{"formula": "copper containing dissolved lithium at 850 kelvin", "xc": "ML-DFT-r2SCAN", "Gibbs free energy of grain boundary segregation [eV]": -0.2}
{"formula": "Na2LaBi3O7", "sg": "P-43n, cubic", "xc": "ML-DFT-r2SCAN", "total (electronic + ionic) dielectric constant": 17}